Predictions of a model fitted to DFT for possibly hypothetical materials (not first-principles results)

Task: estimate the ML-r2SCAN result for the (001) surface of monoclinic Po₃(AsO₄)₂ in P2₁/c (from the bulk band edges).
Answer: IP 5.66 eV

Task: estimate the ML-r²SCAN+rVV10 result for 2L-NiGa₂Te₄ (remark: this method failed a lab check).
Answer: energy per unit area required to separate the layers 0.284 J m-2